Learned estimates of DFT results for real and hypothetical materials (not first-principles results).

PbSn3Br8 [R-3m] was studied in ML-r2SCAN and r2SCAN+rVV10, where its static εr equals 24.6.
monoclinic In2P2O7 [#12] was studied in ML-r2SCAN and HSE06, where its static εr equals 16.6.
Within ML-HSE06, wakefieldite (yttrium orthovanadate) is found to have a static εr of 11.1.
Within ML-r2SCAN and HSE06, rhombohedral BaCaBi2O5 [#160] is found to have a static εr of 31.3.
Within ML-PBEsol+U, rhombohedral LiMn2SbO6 [#146] is found to have a static εr of 16.8.
monoclinic Cu8MnV7O32 [#8] was studied in ML-r2SCAN+U and HSE06, where its static εr equals 14.9.
triclinic BaLu6O4(PO4)4 [#2] was studied in ML-r2SCAN, where its static εr equals 11.7.
rhombohedral lanthanum gallate (LaGaO3) [#167] was studied in ML-r2SCAN, where its static εr equals 33.0.
TlCo(HCO2)3 [P6322] was studied in ML-r2SCAN+U and HSE06, where its static εr equals 7.0.
Within ML-r2SCAN, monoclinic Sr2(AsO4)Br [#14] is found to have a static εr of 8.6.
Within ML-r2SCAN, MgNb2O4 [R3m] is found to have a static εr of 13.2.
Ag3NbSe4 [P-43m] was studied in ML-r2SCAN and r2SCAN+rVV10, where its static εr equals 5.76.